Estimates from a network trained on simulations for materials that may not exist (not first-principles results)

ML-r2SCAN predicts that Al in Pt at 900 K has a free energy of segregation to grain boundaries of 0.01 eV.
ML-r2SCAN+rVV10 predicts that the HoHg(111) (Pm-3m)/MoSe2(0001) (P63/mmc) interface, coincidence cell 2 (remark: this method failed a lab check) has a work of separation of 1.11 J/m².
ML-HSE06 predicts that a Ca3In4O9(01-12) slab (R32) (from the bulk band edges) has an ionization energy of 6.05 eV.
ML-r2SCAN+rVV10 with HSE06 band edges gives a Si3N4(10-10) (P63/m)/Al2O3(11-23) (R-3c) junction a valence offset (film less substrate) of 2.15 eV.
ML-r2SCAN gives AuGaS2 (Pc) (T = 300 K) an isotopically pure lattice thermal conductivity of 2.51 W/(m K).
ML-r2SCAN+rVV10 gives Ba2CuAl (R3m) an estimated band gap of 0.00 eV.
an ML model of a dielectric-dependent hybrid + spin-orbit coupling predicts that the β-(InxGa1−x)2O3 (x = 0.125)–β-Al0.75In0.5Ga0.75O3 heterointerface on β-Al0.5In0.25Ga1.25O3(001) (remark: this method failed a lab check) has an electron barrier from the first layer into the second of 0.22 eV.
ML-r2SCANh gives MgTi4NbAgSn7O26 (P-1) a static dielectric constant of 23.7.
ML-r2SCAN gives a neutral Sc vacancy in Sc2MoN4 (P21212) (Sc-rich) a formation energy of 8.68 eV.
ML-r2SCAN+rVV10 gives the As–Sb exchange defect in Ga4SbAs3 (P-43m) (charge: 0) an energy to exchange two nearby atoms of -0.22 eV.
ML-r2SCAN+rVV10 gives the (100) surface of K2AuTaS4 (Fddd) an ionization energy of 4.69 eV.
ML-r2SCAN+D3 predicts that Ga0.26Si0.25Se0.49 glass (remark: a learned potential made the glass) has a formation energy of -0.38 eV/atom.